Surrogate-model predictions.

According to ML-DFT (r2SCAN), Zr3Cu2Mg (Cmmm) has a reflectivity (550 nm) of 54.5 %.
According to ML-hybrid DFT (HSE06), Na2AgCuF8 (P-1) has a predicted Eg^dir of 3.21 eV.
At the ML-r2SCAN+rVV10 level, Ba2PdZn (Cm) shows an elastic modulus of 16.9 GPa.
At the ML-hybrid DFT (HSE06) level, Rb2Lu2Te3MoO16 (I4/m) shows a predicted minimum direct band gap with spin-orbit coupling of 3.88 eV.